ML estimates

We ran ML-r2SCAN+rVV10 on Ag6MgF12 (space group R-3) and found that its cohesive energy per atom is 3.3 eV/atom.
We ran ML-DFT (r2SCAN) on Zr3V3Ga18FeNi2 (space group P21) and found that its cohesive energy per atom is 3.9 eV/atom.
When Sn2IrSr (space group P21/m) is calculated with ML-DFT (r2SCAN), the cohesive energy per atom is 4.4 eV/atom.
We ran ML-DFT (r2SCAN) on Ta3Ti7 (space group Immm) and found that its cohesive energy per atom is 5.6 eV/atom.
When Al2V3Ti2 (space group C2/m) is calculated with ML-DFT (r2SCAN), the cohesive energy per atom is 4.6 eV/atom.
We ran ML-r2SCAN+rVV10 on RbTeAt3 (space group P1) and found that its cohesive energy per atom is 2.3 eV/atom.
We ran ML-DFT (r2SCAN) on BeRh6Cr2 (space group C2/m) and found that its cohesive energy per atom is 5.0 eV/atom.
We ran ML-DFT (r2SCAN) on VBe3MgBN3 (space group Fm-3) and found that its cohesive energy per atom is 5.2 eV/atom.